Compound; Symmetry; Theory; Largest gap in the vibrational density of states (VDOS) [cm^-1]
Ag2GeS3; Imm2; ML-DFT (r2SCAN); 51
rhombohedral CoHPO3; R-3; ML-DFT (r2SCAN); 1488
monoclinic MnZrTe3; P2_1/m; ML-r2SCAN+rVV10; 4
monoclinic Na2Cu(NO3)4; P2_1/c; ML-DFT (r2SCAN); 333
orthorhombic sodium cobalt silicate (Na2CoSiO4); Pna2_1; ML-r2SCAN+U; 247
monoclinic Cs2TcI6; P2_1/c; ML-r2SCAN+rVV10; 39
tetragonal CaAu2C2; I4_1/amd; ML-r2SCAN+rVV10; 876
orthorhombic lithium manganese silicate (Li2MnSiO4); Pna2_1; ML-r2SCAN+U; 206
tetragonal LiCuSO4; I4mm; ML-DFT (r2SCAN); 293
monoclinic beryllium phosphate (Be3(PO4)2); C2/c; ML-DFT (r2SCAN); 101
LiAlS2; Pna21; ML-DFT (r2SCAN); 38
monoclinic aluminum tantalate (AlTaO4); P2_1/c; ML-DFT (r2SCAN); 21
rhombohedral Mg3SeO6; R-3; ML-DFT (r2SCAN); 27
monoclinic NiHf2Se4; Cm; ML-DFT (r2SCAN); 4
Rb4Cr3CuSn3Cl21; Ibam; ML-r2SCAN+rVV10; 23
SrCaAg2F6; Ima2; ML-DFT (r2SCAN); 5